A fitted model's guesses for possibly hypothetical materials (not first-principles results)

CoAl(110)/KMgF3(110) interface / ML-r2SCAN+rVV10 with HSE06 band edges / electron barrier 3.28 eV
Ga4LaCa3 (P4/mmm) / ML-r2SCAN+rVV10 / shear modulus 29.9 GPa
high-temperature barium germanate, Er-for-Ba substitution, in the growth that favours it most / ML-r2SCAN with HSE06 band edges (remark: further charges may be stable) / formation energy with Fermi level in mid gap 0.46 eV
NaBe6Al4SbO15 (R3m) / ML-r²SCAN / mean electron mass 0.57 electron masses
YBe2(BO3)2(OH) (C2), W on H's site / ML-DD-RSH-CAM (remark: further charges may be stable) / transition level above valence band (+1/0) 6.13 eV
bilayer Ni2AsTe2 / ML-r2SCAN+rVV10 (remark: this method failed a lab check) / work of separation 0.379 J/m²
amorphous As74Sb24Si2 / ML-r2SCAN with HSE06's shift (remark: a learned potential made the glass; this method failed a lab check) / predicted Tauc gap 0.60 eV
Sc3Mg2AsS8 (R-3m) / ML-r²SCAN (remark: without LO-TO splitting) / top optical phonon 370 cm⁻¹
P4O7S (P-1), (01-1) surface / ML-r2SCAN+rVV10 / ionization potential 6.96 eV
LaScO3/LaYO3 on SrTiO3(001) / an ML model of a dielectric-dependent hybrid + spin-orbit coupling (remark: this method failed a lab check) / hole barrier from the first layer into the second 0.07 eV
CdRhCsH6 (P312) / ML-HSE06 / predicted band gap 3.38 eV
MgPd3Al2 (P4/mmm) / ML-r²SCAN / bulk modulus 141 GPa